Surrogate-model predictions

surrogate r2SCAN+rVV10 predicts that the Ni(100) (Fm-3m)/Li(100) (Im-3m) interface has an interfacial work of separation of 2.62 J/m2.

surrogate r2SCAN+rVV10 predicts that the SrCuAs(10-12) (P63/mmc)/NaBr(110) (Fm-3m) interface has an interfacial work of separation of 0.81 J/m2.

surrogate r2SCAN+rVV10 gives the Pt(110) (Fm-3m)/Na2Se(110) (Fm-3m) interface (remark: this method failed a lab check: work of separation) an interfacial work of separation of 1.56 J/m2.

surrogate r2SCAN+rVV10 gives Pm-3m NdCd(111) on R-3c Ni3C(11-23) an interfacial work of separation of 3.39 J/m2.